ML estimates for known or invented materials (not first-principles results):

ML-PBEsol predicts that AlC₃Hf₄ (space group P6₃/mmc, hexagonal) has a formation energy from the elements of -0.88 eV/atom.
ML-r²SCAN gives Pr2Ga (space group C2/m) a formation energy from the elements of -0.46 eV/atom.
ML-r²SCAN predicts that AlNiPt (space group I4mm, tetragonal) has a formation energy from the elements of -0.67 eV/atom.
ML-r²SCAN gives CoMoNi₄ (space group C2/m, monoclinic) a formation energy from the elements of 0.03 eV/atom.